# Surrogate-model predictions for known or invented materials (not first-principles results)

KAsO2 (space group P-42m), at 300 K by ML-r²SCAN => lattice thermal conductivity without isotope scattering 1.3 W m-1 K-1
FeNi2Ge2As (space group Pnma), (100) surface by ML-r²SCAN => γ_surf 1.4 J m-2
RaRuV2O8 (space group P2_1/m) by ML-r²SCAN => ΔE_f -2.4 eV/atom
Pt(111) on a N-terminated tungsten carbide-structured TaN(0001) substrate by ML-r2SCAN+rVV10 (remark: this method failed a lab check) => work of separation W_sep 2.6 J m-2